At the ML model of the study of adsorption in HSE06+D4 (starting from r²SCAN's structures) level, the (110) surface of Sm2YAu3Bi4 in I-42d shows an E_ads of CO (HSE06+D4) of -0.9 eV. At the ML model of the study of adsorption in HSE06 (starting from r²SCAN's structures) level, an Au₄MgTe₂(110) slab in P4₂/mnm, #136 shows a H₂O adsorption energy (HSE06) of -0.6 eV. At the ML model of the study of adsorption in HSE06+D4 (starting from r²SCAN's structures) level, the (10-1) surface of Nb2NiGe2 in C2/m shows an oxygen adsorption energy E_ads at the HSE06-D4 level of -1.2 eV. According to an ML model of the study of adsorption in HSE06+D4 (starting from r²SCAN+rVV10's structures), a Zn₃HgTe₄(102) slab in I-42m, #121 has a sulfur adsorption energy E_ads at the HSE06-D4 level of 0.5 eV.